Surrogate-model predictions

| Crystal | Method | Remark | Result |
|---|---|---|---|
| boron phosphide (110) [F-43m]/osmium monosilicide (100) [P213] junction | ML-predicted r²SCAN+rVV10 | - | work per unit area to separate the interface into two free surfaces 2.9 J/m² |
| interface between iridium(001) and hafnium carbide (110) | ML-predicted r²SCAN+rVV10 | this method has passed no lab check, and failed one on pairs that react | reversible work per unit area to separate the interface into two free surfaces 5.5 J/m² |
| tungsten(111) [Im-3m]/triiron silicide (111) [Fm-3m] junction | ML-predicted r²SCAN+rVV10 | - | work per unit area to separate the interface into two free surfaces 5.7 J/m² |
| dimolybdenum carbide (010) [Pbcn]/Ti3Ge(110) [I-4] junction | ML-predicted r²SCAN+rVV10 | - | work per unit area to separate the interface into two free surfaces 5.3 J/m² |
| Ag3Sn(100) [Pmmn]/cobalt distannide (110) [I4/mcm] junction | ML-predicted r²SCAN+rVV10 | - | work per unit area to separate the interface into two free surfaces 1.5 J/m² |
| Nb4N5(100) [I4/m]/osmium(10-11) [P63/mmc] junction | ML-predicted r²SCAN+rVV10 | - | work per unit area to separate the interface into two free surfaces 3.3 J/m² |
| BaNb7O9(001) [P4/mmm]/PdCoO2(01-15) [R-3m] junction | ML-predicted r²SCAN+rVV10 | - | work per unit area to separate the interface into two free surfaces 2 J/m² |
| LaAsTe(100) [Pnma]/digallium pentatelluride (101) [I4/m] junction | ML-predicted r²SCAN+rVV10 | - | work per unit area to separate the interface into two free surfaces 0.7 J/m² |
| zinc monoantimonide (010) [Pbca]/AgScO2(0001) [R-3m] junction | ML-predicted r²SCAN+rVV10 | - | work per unit area to separate the interface into two free surfaces 1.2 J/m² |
| interface between yttrium(0001) and diamond-type carbon(110) | ML-predicted r²SCAN+rVV10 | this method failed its lab check | reversible work per unit area to separate the interface into two free surfaces 4.7 J/m² |
| Pm-3n Mo3Ge(100) on F-43m BeS(100) | ML-predicted r²SCAN+rVV10 | this method failed a lab check: work of separation | work per unit area to separate the interface into two free surfaces 2.4 J/m² |
| Immm V3B4(001) on Imma BaAg2(011) | ML-predicted r²SCAN+rVV10 | - | work per unit area to separate the interface into two free surfaces 2 J/m² |
| tungsten monoboride (001) [I41/amd]/Pt2Ge(10-10) [P-62m] junction | ML-predicted r²SCAN+rVV10 | - | work per unit area to separate the interface into two free surfaces 3.6 J/m² |
| HoTl(100) [Pm-3m]/magnesium sulfide (100) [Fm-3m] junction | ML-predicted r²SCAN+rVV10 | this method failed a lab check: work of separation | work per unit area to separate the interface into two free surfaces 1.5 J/m² |
| diiridium phosphide (100) [Fm-3m]/hafnium tritelluride (001) [P21/m] junction | ML-predicted r²SCAN+rVV10 | - | work per unit area to separate the interface into two free surfaces 2.1 J/m² |
| CuAu(110) [P4/mmm]/Zr5Si3(0001) [P63/mcm] junction | ML-predicted r²SCAN+rVV10 | - | work per unit area to separate the interface into two free surfaces 3.2 J/m² |
| Fm-3m Ag(111) on Pm-3m YAg(100) | ML-predicted r²SCAN+rVV10 | - | work per unit area to separate the interface into two free surfaces 2.4 J/m² |
| Pm-3m Sc3InN(110) on I-42d AgInSe2(101) | ML-predicted r²SCAN+rVV10 | this method failed a lab check: work of separation | work per unit area to separate the interface into two free surfaces 2.2 J/m² |
| Imm2 Cu2SnTe3(010) on Pnnm RuSb2(010) | ML-predicted r²SCAN+rVV10 | this method failed a lab check: work of separation | work per unit area to separate the interface into two free surfaces 1.1 J/m² |
| P4/nmm PrOI(001) on I4/mmm Ba2ZnN2(101) | ML-predicted r²SCAN+rVV10 | - | work per unit area to separate the interface into two free surfaces 0.3 J/m² |
| AuSn(10-10) [P63/mmc]/molybdenum disulfide (0001) [P63/mmc] junction | ML-predicted r²SCAN+rVV10 | this method failed a lab check: work of separation | work per unit area to separate the interface into two free surfaces 0.5 J/m² |
| P213 CoSi(100) on Pm-3m CsBr(110) | ML-predicted r²SCAN+rVV10 | this method failed a lab check: work of separation | work per unit area to separate the interface into two free surfaces 0.5 J/m² |
| tungsten carbide (10-10) [P-6m2]/CaZn2P2(10-11) [P-3m1] junction | ML-predicted r²SCAN+rVV10 | this method failed a lab check: work of separation | work per unit area to separate the interface into two free surfaces 1.3 J/m² |
| LaPd3(100) [Pm-3m]/iridium triphosphide (100) [Im-3] junction | ML-predicted r²SCAN+rVV10 | this method failed a lab check: work of separation | work per unit area to separate the interface into two free surfaces 2.8 J/m² |